Estimates, from a fitted model

For each compound: ML-estimated compression modulus [GPa]; ML-estimated volume per atom [Å³]; ML-estimated total thermal conductivity [W/(m K)]; ML-estimated Debye temperature [K]
HfEuS3, 73 22 1.5 273
BaGe2Sn9, 46 27 9 187
LiSmSiS4, 47 21 1.3 303
Mn2Co3Bi3O13, 100 12.2 2.1 355
Cr2AlN, 150 11.2 12 606
Ge2Br2O3, 19 22 2.3 202
scandium(III) iodide, 14 38 1.2 134
Dy0.9Ce0.1SbTe, 66 28 8 228